Estimates for ideal, clean interfaces

formula  theory  remark  result
I4/mmm Pt2Si(112)/Pnma SrZrO3(001) stack  ML-r2SCAN+rVV10  this method failed a lab check: work of separation  interface separation energy 1.39 J/m2
Fm-3m Rh(110)/R-3m Sr2NI(10-14) stack  ML-r2SCAN+rVV10  this method failed a lab check: work of separation  interface separation energy 1.72 J/m2
Fm-3m Ir(100)/P6/mmm VB2(10-12) stack  ML-r2SCAN+rVV10  -  interface separation energy 5.7 J/m2
P63/mmc Ti2GaN(0001)/P-3m1 ThCu2P2(0001) stack  ML-r2SCAN+rVV10  this method failed a lab check: work of separation  interface separation energy 3.29 J/m2
I4/mcm Ta2B(211)/Cmcm FeAl6(001) stack  ML-r2SCAN+rVV10  -  interface separation energy 3.95 J/m2
P63/mmc Hf(0001) on P-31m BaSb2O6(11-20)  ML-r2SCAN+rVV10  this method failed a lab check: work of separation  interface separation energy 4.96 J/m2
C2/m TaSb2(10-1) on P-3m1 TiSe2(0001)  ML-r2SCAN+rVV10  -  interface separation energy 0.33 J/m2
Cmcm ZrTe5(010) on Pmn21 Cu2HgSiSe4(010)  ML-r2SCAN+rVV10  this method failed a lab check: work of separation  interface separation energy 0.25 J/m2
I4/m Ga2Te5(100) on R-3m Ba2NF(01-12)  ML-r2SCAN+rVV10  -  interface separation energy 0.59 J/m2
Pm-3m HfRu(111)/Fm-3m Pt(100) stack  ML-r2SCAN+rVV10  -  interface separation energy 5.49 J/m2
Cu(001) on TiSi(110) (FeB structure)  ML-r2SCAN+rVV10  this method has passed no lab check, and failed one on pairs that react  work of interfacial separation per unit area 2.95 J/m2
Pa-3 PdAs2(100)/Pnma BiCuS2(001) stack  ML-r2SCAN+rVV10  this method failed a lab check: work of separation  interface separation energy 0.86 J/m2